Surrogate-model predictions

Fd-3m LaRh2(111) on P21 Te2O5(100); estimated r2SCAN+rVV10 (remark: this method failed a lab check: work of separation); work of separation per unit area 3.82 J/m²
orthorhombic sodium tetrafluoroaluminate (010) on orthorhombic K2PtS2(001); estimated r2SCAN+rVV10; work of separation per unit area 0.36 J/m²
Cmc21 MoP2(111) on Im-3m Li(110); estimated r2SCAN+rVV10; work of separation per unit area 2.12 J/m²
rock-salt ThGe(100) on cubic yttrium hexaboride (110); estimated r2SCAN+rVV10; work of separation per unit area 2.24 J/m²
P42/mnm IrO2(110) on Pmmn RuB2(001); estimated r2SCAN+rVV10; work of separation per unit area 2.43 J/m²
hexagonal tungsten carbide (10-11) on body-centered cubic sodium(111); estimated r2SCAN+rVV10; work of separation per unit area 1.3 J/m²
hexagonal cadmium(0001) on orthorhombic copper germanium telluride (010); estimated r2SCAN+rVV10; work of separation per unit area 0.55 J/m²
tetragonal copper zinc germanium sulfide (110) on spinel magnesium scandium sulfide (110); estimated r2SCAN+rVV10; work of separation per unit area 1.38 J/m²
orthorhombic potassium cuprate(III) (010) on orthorhombic platinum tetrafluoride (110); estimated r2SCAN+rVV10; work of separation per unit area 0.92 J/m²
film of CuZn(110) on ruthenium dioxide (110); estimated r2SCAN+rVV10 (remark: this method has passed no lab check, and failed one on pairs that react); interface separation energy 2.01 J/m²
hexagonal PtSb(10-10) on δ-TaNi3(100); estimated r2SCAN+rVV10; work of separation per unit area 2.6 J/m²
rhombohedral Ba3As2O8(01-12) on orthorhombic bismuth sulfide (100); estimated r2SCAN+rVV10; work of separation per unit area 0.51 J/m²
P212121 Ag2SiO3(001) on P63/m LaBr3(11-20); estimated r2SCAN+rVV10; work of separation per unit area 0.82 J/m²
Ca(111) on WC-ended W2C(110) (ζ-Fe2N structure); estimated r2SCAN+rVV10 (remark: this method has passed no lab check, and failed one on pairs that react); interface separation energy 2.75 J/m²
trigonal tantalum hemicarbide (0001) on tetragonal V3B2(110); estimated r2SCAN+rVV10; work of separation per unit area 5.94 J/m²
P6/mmm YCu5(10-10) on Cc Cu2SiSe3(010); estimated r2SCAN+rVV10 (remark: this method failed a lab check: work of separation); work of separation per unit area 2.19 J/m²
cubic lanthanum tristannide (100) on cubic HfW2(100); estimated r2SCAN+rVV10; work of separation per unit area 3.5 J/m²
orthorhombic nickel monosilicide (001) on cubic silicon(100); estimated r2SCAN+rVV10 (remark: this method failed a lab check: work of separation); work of separation per unit area 2.34 J/m²
P63/mmc AuSn(0001) on Cmce Ga(100); estimated r2SCAN+rVV10; work of separation per unit area 1.84 J/m²
bct indium(001) on orthorhombic inverse perovskite Sr3SiO(010); estimated r2SCAN+rVV10 (remark: this method failed a lab check: work of separation); work of separation per unit area 1.28 J/m²
cubic Pd3Sn(111) on orthorhombic beryllium silicon nitride (100); estimated r2SCAN+rVV10 (remark: this method failed a lab check: work of separation); work of separation per unit area 2.35 J/m²
tantalum nitride (10-11) [P-62m] on orthorhombic sodium tetrafluoroaluminate (010); estimated r2SCAN+rVV10 (remark: this method failed a lab check: work of separation); work of separation per unit area 0.41 J/m²
face-centered cubic platinum(100) on rhombohedral barium hexafluorostannate (10-10); estimated r2SCAN+rVV10 (remark: this method failed a lab check: work of separation); work of separation per unit area 0.36 J/m²
tetragonal Mo5Ge3(110) on NaCl-type sodium iodide (100); estimated r2SCAN+rVV10 (remark: this method failed a lab check: work of separation); work of separation per unit area 0.67 J/m²